TiV2C2 in R-3m was studied in ML-r²SCAN, where its electronic DOS at the Fermi energy equals 0.297 per eV per atom.
ordered AlSb0.5As0.5 in P-4m2 was studied in ML-r²SCAN+rVV10, where its AU equals 0.59.